Note: every value here is a machine-learned estimate of the named method's result; none was calculated or measured. Some random noise has been added.

For the relaxed separation energy per unit area of the Ag(111)/Hf-ended aluminium diboride-type HfB2(0001) boundary decorated with Cl at a dose of 6.7e14 cm^-2 (remark: this method has passed no lab check, and failed one on pairs that react), surrogate r2SCAN+rVV10 yields about 0.69 J/m2.
At the surrogate r2SCAN+rVV10 level, the relaxed film-substrate work of separation for an overlayer of Au(111) on PdSi(111) (MnP structure) with a sheet density of 1.4e15 Cl atoms per cm² at the buried interface (remark: this method has passed no lab check, and failed one on pairs that react) is 1.5 J/m2.
For a system consisting of the Sr(111)/Ta2C(01-11) (anti-CdI2 structure) boundary decorated with O at 1.67 monolayer coverage (remark: not checked against measurements), the surrogate r2SCAN work of separation is 2.1 J/m2.
The entry for the V(110)/NiSi2(110) (fluorite structure) junction incorporating a sheet density of 3.7e14 Mn atoms per cm² (remark: this method has passed no lab check, and failed one on pairs that react) records the surrogate r2SCAN+rVV10 relaxed adhesion energy (work per area to split the interface, minimized over which surface keeps the impurity) as 4.29 J/m2.
Method: surrogate r2SCAN; property: film-substrate work of separation (including relaxation, with the impurity remaining on the surface where it is more stable); structure: the Cr(110)/VN(110) (rock salt structure) stack with 2.8 atoms of O per square nanometre between the layers (remark: not checked against measurements); value: 3.3 J/m2.
The predicted work of separation (relaxed separated slabs minus the joined interface, per unit area, with the impurity on its preferred side) for the Pd(111)/C-ended WC(0001) (tungsten carbide structure) boundary decorated with O impurities at 1.3e15 cm⁻² (remark: not checked against measurements), using surrogate r2SCAN, is 0.29 J/m².
When an overlayer of TiN(001) on B-type pentoxide-type Nb2O5(111) with S at 5.0 atoms per nm² at the buried interface (remark: not checked against measurements) is treated with surrogate r2SCAN, the work of separation (relaxed, with the impurity staying on whichever surface gives the lower energy) is 0.3 J/m².
Applied to the Rh(111)-on-O-ended delafossite-type PdCoO2(0001) interface carrying a sheet density of 8.3e14 B atoms per cm² (remark: this method has passed no lab check, and failed one on pairs that react), surrogate r2SCAN+rVV10 gives the work of separation as 3.9 J/m².
Checked the surrogate r2SCAN+rVV10 relaxed work of adhesion for Ba(110) on N-ended Ti3AlN(001) (antiperovskite structure) with C at 9.6 atoms per nm² trapped beneath the film (remark: this method has passed no lab check, and failed one on pairs that react) and got about 2.3 J/m2.
In this work, the relaxed adhesion energy (work per area to split the interface, minimized over which surface keeps the impurity) for Cu(001) on Sb2O3(100) (valentinite structure) with 0.62 ML of C trapped beneath the film (remark: this method failed a lab check: a work of adhesion's change between two substrates) at the surrogate r2SCAN+rVV10 level is 0.4 J/m2.
In the surrogate r2SCAN+rVV10 description of the Ag(111)/wolframite-type InTaO4(010) stack with 0.45 ML of O between the layers (remark: this method failed a lab check: a work of adhesion's change between two substrates), the relaxed separation work (lower of the values for leaving the impurity on the film or on the substrate) is 0.92 J/m².
For a system consisting of the Ag(111)/α-cristobalite-type SiO2(101) interface after the addition of F at 11.0 atoms per nm² (remark: not checked against measurements), the surrogate r2SCAN impurity-modified work of separation is 0.9 J/m².
When a film of Pb(111) on B-ended aluminium diboride-type TaB2(0001) with 10.8 atoms/nm² of C at the interface (remark: not checked against measurements) is treated with surrogate r2SCAN, the interfacial work of separation (both surfaces relaxed, impurity retained by the one that binds it more strongly) is 0.05 J/m2.
